Estimates, from a fitted model

# ML-estimated fundamental gap [eV]
Ga0.815Cu0.88Ge0.17Te0.04S1.96 2.1
Hg3Zn2Al4Rb6Se14 2.4
Pb2Ga6Zn3SeS13 2.9
Ag17V3Ge2O20 1.6
Hf3EuNa3O9 3.6
FeGa2.8Al0.2 0.40
cubic Tl2S3 (Ia-3) 1.7
Ga1.3Cu0.7Se2.5 1.6